Values estimated by a neural network for known or invented materials.

* SrAg2SnS4 in I222: ML-r2SCAN estimated band-gap energy 0.6 eV
* IrSnSi4O12 in C2/c: ML-r2SCAN estimated band-gap energy 0.6 eV
* C16H23N3O5 in P1, No. 1: ML-r²SCAN+rVV10 estimated band-gap energy 3.4 eV
* CsNaMg2P2 in P4mm: ML-r²SCAN+rVV10 estimated band-gap energy 1.8 eV